P4/nmm PrOBr(001)/P4₂/mnm SnO₂(100) interface by ML-r²SCAN+rVV10 with HSE06 band edges (remark: 4f levels left out) → valence-band offset (PrOBr minus SnO₂) 1.22 eV